Estimated by a model fitted to DFT

a film of Fd-3m MgCu2(111) on Fm-3m ErAs(100) was studied in surrogate r2SCAN+rVV10, where its work of separation equals 1.96 J m-2.
Within surrogate r2SCAN+rVV10, a film of Pm-3m LaPb3(110) on Ia-3 Sc2O3(110) (remark: this method failed a lab check: work of separation) is found to have a work of separation of 1.35 J m-2.
Within surrogate r2SCAN+rVV10, a film of Pnma YAlO3(110) on P-3m1 Pr2O2Se(0001) is found to have a work of separation of 1.35 J m-2.
a film of P6_3/mmc Sr(10-11) on I4_1/amd Mo2N(100) was studied in surrogate r2SCAN+rVV10, where its work of separation equals 1.75 J m-2.
a film of P4/mmm FePt(101) on Fd-3m Si(110) was studied in surrogate r2SCAN+rVV10 (remark: this method failed a lab check: work of separation), where its work of separation equals 3.34 J m-2.
a film of I4_1/amd NbBO4(100) on R-3m RbNdO2(0001) was studied in surrogate r2SCAN+rVV10, where its work of separation equals 0.6 J m-2.
Within surrogate r2SCAN+rVV10, a film of Fd-3m LaRh2(110) on Pm-3m LaMg(110) is found to have a work of separation of 3.03 J m-2.
Within surrogate r2SCAN+rVV10, a film of Pm-3m VIr3(110) on P4_2/mnm IrO2(110) is found to have a work of separation of 3.48 J m-2.
P4/mmm NbIr(110) on Fm-3m CsH(100) was studied in surrogate r2SCAN+rVV10 (remark: this method failed a lab check: work of separation), where its work of separation equals 1.21 J m-2.
Within surrogate r2SCAN+rVV10, Sb(0001) on LiYF4(112) (scheelite structure) (remark: this method failed a lab check: a work of adhesion's change between two substrates) is found to have a work of separation of 0.23 J m-2.
Within surrogate r2SCAN+rVV10, C2/m TaSb2(20-1) on Fm-3m Rb2TeCl6(100) (remark: this method failed a lab check: work of separation) is found to have a work of separation of 0.21 J m-2.
Within surrogate r2SCAN+rVV10, a film of F-43m GaSb(110) on P2_1/m ZrS3(001) is found to have a work of separation of 0.33 J m-2.
a film of Pn-3m Cu2O(111) on Immm Li2PdO2(011) was studied in surrogate r2SCAN+rVV10, where its work of separation equals 1.16 J m-2.
Within surrogate r2SCAN+rVV10, P42/mnm TaO2(110) on Fm-3m YPo(100) is found to have a work of separation of 1.07 J m-2.
Within surrogate r2SCAN+rVV10, a film of Fd-3m YIr2(100) on Im-3 IrAs3(100) (remark: this method failed a lab check: work of separation) is found to have a work of separation of 2.89 J m-2.
a film of Pn-3m Ag2O(110) on P-4m2 AlInAs2(100) [zincblende (110)] was studied in surrogate r2SCAN+rVV10, where its work of separation equals 1.94 J m-2.